Estimates, from a fitted model

# ML-estimated fundamental gap [electron volts]; ML-estimated melting point [K]; ML-estimated Debye temperature θ_D [K]
Sr2Zn0.85Mg0.15SbP is 1.0 1395 260
Sr2GaInS5 is 3.1 1396 271
BiEuFe2O6 is 1.9 1541 380
ZnS0.2Te0.8O4 is 3.6 1248 399
CaO5SrY2 is 5.4 2311 473
PRhSe4 is 1.2 986 202
monoclinic LiSb0.3In0.7S2 (C2/c, monoclinic) is 2.5 1063 274
KTeOSbO4Cl is 3.4 1131 272
AsHgInSe is 0.28 1009 182
Al0.95In0.05Sb0.441As0.559 is 1.6 1405 329
tetragonal Si0.1C0.9O2 (P4_2/mnm, tetragonal) is 8.4 352 252
C2/m Ba2Cu2Cd2Se5 is 1.7 1291 206
Ba3FeSiTe6S9 is 1.3 1000 196
K6NbP4Tl is 1.5 1032 200
Hg0.79Cd0.21Te is 0.11 942 141
Ga1.71Sb0.29Se0.03 is 0.70 566 249
Nd3BeAl3Zn3O13 is 4.9 1770 524
Cd0.06In0.94Se0.1As0.9 is 0.56 1127 229
B4Cs2H4O9 is 6.6 764 268
Ce2CuRbSe4 is 1.6 1491 193
AgAlCd2S4 is 2.6 1391 237
K2Zn3Si2S8 is 3.8 1140 270
R-3m KScTe2 is 1.7 1457 212
Br4Hg3Se2Zn is 2.2 712 124